Estimates, from a fitted model

<!-- SrY2NiO5 ML-estimated static relative permittivity: 23.2 -->
<!-- KSGaAs ML-estimated static relative permittivity: 10.3 -->
<!-- DyTiNbO6 ML-estimated static relative permittivity: 25.0 -->
<!-- LiH2P3O9 ML-estimated static relative permittivity: 6.6 -->
<!-- K2Cu6HO10 ML-estimated static relative permittivity: 7.2 -->
<!-- AlCaLaO4 ML-estimated static relative permittivity: 15.9 -->
<!-- NaTlTe (C2/m) ML-estimated static relative permittivity: 23.3 -->
<!-- GaO13P2Sn3Ta ML-estimated static relative permittivity: 21.1 -->